1. H-phase Ti2AlN(0001)/cubic SrF2(111) junction: ML-r2SCAN+rVV10 (remark: this method failed a lab check) work of separation 0.86 J/m²
2. Ba2Zr3WF20 (space group P-1, no. 2): ML-DFT-r2SCAN static dielectric constant 9.3
3. NaPN2 (space group I-42d, no. 122), Na monovacancy: ML-DFT-HSE06 (remark: further charges may be stable) transition level above valence band (0/-1) 0.44 eV
4. Ca2Cd2SbP8N15 (space group P-3m1), (0001) surface: ML-DFT-r2SCAN ionization energy 4.95 eV
5. Dy2FeCu4Ge2Pd9 (space group Pmmn, no. 59): ML-DFT-r2SCAN plasma frequency 3.19 eV
6. Ba7Na7VI14O48 (space group P-3, no. 147): ML-DFT-r2SCAN electronic permittivity 3.36
7. TlCeS2 (space group R-3m): ML-r2SCAN+rVV10 (remark: without LO-TO splitting) highest zone-center phonon frequency 254 cm-1
8. In0.5Ga0.5As0.9375Sb0.0625–In0.0625Al0.5625Ga0.375As0.4375Sb0.5625 heterointerface, pseudomorphic on InP(001): ML-HSE06 + SOC (remark: this method failed a lab check) hole barrier from the first layer into the second -0.15 eV
9. K3Bi3NpS8 (space group R-3m, no. 166): ML-r2SCAN+rVV10 shear modulus 21.7 GPa
10. MgIn2SnO6 (space group R3): ML-DFT-r2SCAN (remark: without LO-TO splitting) highest zone-center phonon frequency 638 cm-1
11. GdInNi3Rh3(021) (space group Pm, no. 6): ML-DFT-r2SCAN work function 4.12 eV
12. KPb2NpCl8 (space group P2/m, no. 10): ML-DFT-HSE06 predicted band gap 3.38 eV
13. amorphous Ge35S46Te19: ML-r2SCAN with HSE06's shift (remark: a learned potential made the glass; this method failed a lab check) predicted Tauc gap 1.16 eV
14. NaBa3NbO6(11-20) (space group R-3c, no. 167): ML-r2SCAN+rVV10 ionization energy 3.46 eV
15. Y4Zn3Si (space group R-3m, no. 166): ML-DFT-r2SCAN plasma frequency 3.03 eV
16. amorphous Si51Se28Zr21 oxide: ML-r2SCAN+rVV10 (remark: a learned potential made the glass) formation energy -2.60 eV/atom
17. Li2Cd5SnSe8 (space group P-42m, no. 111): ML-DFT-HSE06 predicted band gap 1.57 eV
18. SrCu8Sn3As3 (space group P31m, no. 157): ML-r2SCAN+rVV10 bulk modulus 79 GPa
19. ZnN2O6 (space group P-31m, no. 162), neutral N monovacancy, N-rich limit: ML-DFT-r2SCAN formation energy 2.89 eV
20. K3(B12H12)I (space group R-3m, no. 166): ML-DFT-r2SCAN hole mass 2.68 m_e
21. Al4SnSiAs4 (space group P3m1, no. 156): ML-DFT-r2SCAN mean lattice thermal conductivity with one isotope of each element at 300 K by the Boltzmann equation in r2SCAN 56 W/(m K)
22. KTa0.75Sb0.25O3/NaNbO3 on LaGaO3(001): an ML model of a dielectric-dependent hybrid + SOC (remark: this method failed a lab check) hole barrier from the first layer into the second -0.31 eV
23. amorphous 50.8SiO2-41.1MgO-8.1Sc2O3 (mol%): ML-DFT-r2SCAN (remark: a learned potential made the glass) formation energy -3.04 eV/atom
24. Zn2SnSiAs4 (space group I-4, no. 82), at a temperature of 300 K: ML-DFT-r2SCAN isotopically pure lattice thermal conductivity 16.0 W/(m K)